At the ML-r²SCAN+rVV10 level, Ti0.68P0.22Mg0.1O2.01 glass (remark: a learned potential made the glass) shows a formation energy E_f of -3.08 eV per atom.